Estimated by a model fitted to DFT

With estimated HSE06, we obtain for a complex of Zr incorporated on the Ga sublattice and Hf incorporated on the Ga sublattice in wurtzite gallium(III) nitride a pairing energy (positive if bound) for EF at the CBM of -0.19 eV.